Compound	Symmetry	Method	Highest Γ-point LO phonon wavenumber [1/cm]
monoclinic BeGeLi₂S₃Se	Cm, No. 8	ML-DFT (r2SCAN)	563
monoclinic CsLaO₄Si	P2₁/m, No. 11	ML-DFT (r2SCAN)	992